KRb3Y4Si4S16 (space group Cc) by ML-HSE06 → birefringence δ 0.065
ordered K0.5Na1.5CaAs4O12 (space group I-4) by ML-PBE0, of the electrons alone, at long wavelengths → birefringence δ 0.014
AcPO4 (space group I41/amd) by ML-r2SCAN → birefringence δ 0.082
Na4Gd3Si3O12I (space group P-43n) by ML-HSE06 → birefringence δ 0.000
Al1 Dy3 O6 (space group Fdd2) by ML-HSE06, of the electrons alone, at long wavelengths → birefringence δ 0.024
Y4CdMo3O16 (space group P2/c) by ML-HSE06, of the electrons alone, at long wavelengths → birefringence δ 0.066
B1 Bi1 S4 Sn1 (space group P21) by ML-r²SCAN and r²SCAN+rVV10 → birefringence δ 0.433
Al2 Cu2 O10 Sb3 (space group P-1) by ML-HSE06 → birefringence δ 0.239
permanganate of potash (KMnO4) (space group Pnma) by ML-HSE06 → birefringence δ 0.019
ordered Sr0.5Ca0.5S (space group R-3m) by ML-HSE06 → birefringence δ 0.002
Ba2MgGe2O7 (space group P-421m) by ML-r²SCAN+U and HSE06 → birefringence δ 0.021
C10H9NO5S (space group P-1) by ML-r2SCAN → birefringence δ 0.353
As1 P2 S6 Tl1 (space group P21) by ML-HSE06 → birefringence δ 0.261
Al1 Au1 S1 Se1 (space group Cc) by ML-HSE06 → birefringence δ 0.185
Ca2 O4 Ti1 (space group Pbam) by ML-r2SCAN → birefringence δ 0.158
K2Ca7V4GeO20 (space group P4/nbm) by ML-HSE06 → birefringence δ 0.017
Sr5Au2O8 (space group I4/mmm) by ML-r2SCAN → birefringence δ 0.224
Bi3 O8 Ta1 (space group Pc) by ML-r2SCAN → birefringence δ 0.138
Ag7 Hf5 K3 Rb4 S17 (space group P1) by ML-HSE06 → birefringence δ 0.121
Er1 O2 Rb1 (space group R-3m) by ML-r2SCAN → birefringence δ 0.094
Ag1 Al10 Fr2 In1 S20 Si1 (space group I-4) by ML-HSE06 → birefringence δ 0.015
Ac3AlSe6 (space group Cmc21) by ML-HSE06 → birefringence δ 0.040
O8 Ra1 V4 (space group C2/m) by ML-HSE06 → birefringence δ 0.633
Mg2 Mo1 O4 (space group Pbca) by ML-HSE06, on the structure from r²SCAN+U, of the electrons alone, at long wavelengths → birefringence δ 0.138